Calculated results with some random noise added

{"formula": "hcp Ti", "case": "Ni_Ti–V_Ti pair", "xc": "approximate r2SCAN", "migration barrier (within the (0 0 1) plane) [eV]": 0.47}
{"formula": "hexagonal GaN", "case": "complex of Fe replacing a Ga atom and interstitial Ga", "xc": "approximate HSE06", "remark": "Fe_Ga–Ga_i(+3) has rearranged away from the named sites; Fe_Ga–Ga_i(+2) has rearranged away from the named sites", "+3/+2 transition level relative to the CBM (downward) [eV]": 3.23}
{"formula": "wurtzite AlN", "case": "single Zr atom replacing Al with B substituting for Al as its nearest neighbour", "xc": "approximate HSE06", "binding energy for B_Al(0) + Zr_Al(+1) → B_Al–Zr_Al(+1) [eV]": 0.04}
{"formula": "TiO2", "case": "F interstitial carrying total charge +1, anatase", "xc": "approximate r2SCAN", "remark": "At the highest saddle the closed shell isn't the lowest electronic state", "diffusion barrier (within the (0 0 1) plane) [eV]": 2.46}
{"formula": "ZnS", "sg": "F-43m", "case": "substitutional Ti on the Zn sublattice diffusing with a Zn vacancy, q = 0, zinc-blende", "xc": "approximate HSE06", "rate-limiting migration barrier (in all three dimensions) [eV]": 1.01}
{"formula": "ferroelectric orthorhombic HfO2", "case": "complex of Ti at a site normally held by Hf and Sc at a site normally held by Hf at nearest-neighbour separation", "xc": "approximate HSE06", "remark": "some electrons of Sc_Hf–Ti_Hf(-6) may be the host's own; Sc_Hf–Ti_Hf(-6) may not be converged", "CBM-referenced depth of ε(-3/-6) [eV]": 0.07}
{"formula": "wurtzite ZnO", "case": "Cl on the O sublattice next to substitutional Si on the Zn site", "xc": "approximate HSE06", "binding energy for all-neutral constituents [eV]": -1.3}
{"formula": "4H-SiC", "sg": "P63mc", "case": "Mg-on-Si substitution next to As substituting for Si", "xc": "approximate HSE06", "distance of the +1/0 level below the conduction band [eV]": 2.74}
{"formula": "diamond cubic Si", "case": "nearest-neighbor pair of a vacant silicon site and selenium replacing a silicon atom", "xc": "approximate HSE06", "complex binding energy, Se_Si(+1) + v_Si(-1) → Se_Si–v_Si(0) [eV]": 2.52}
{"formula": "Al", "sg": "Fm-3m", "case": "Mn migration by the vacancy mechanism, fcc, on Al's site, paired with a vacancy of Al", "xc": "approximate r2SCAN", "long-range migration barrier (in all three dimensions) [eV]": 1.53}
{"formula": "zinc-blende InP", "sg": "F-43m", "case": "Sn in place of one In atom beside P at an In site", "xc": "approximate HSE06", "+3/+2 level relative to the VBM [eV]": 0.35}
{"formula": "In0.5Ga0.5As, with In and Ga in alternate (001) planes (the real alloy is mostly random)", "case": "zinc at a gallium site beside beryllium on the gallium site", "xc": "approximate HSE06", "remark": "at or just beyond a band edge in HSE06", "transition level below conduction band (0/-2) [eV]": 1.21}